Approximate values from a learned model for real and hypothetical materials (not simulated directly):

We ran ML-r²SCAN on the Pt–Pb antisite pair in BiPbPt [P-62m, No. 189] (charge: 0) and found that its ΔE for site exchange of a nearby atom pair is 1.9 eV. When the Au–Ba antisite pair in Au2Ba [P6/mmm, No. 191] (charge: 0) is calculated with ML-r²SCAN, the ΔE for site exchange of a nearby atom pair is 4.5 eV.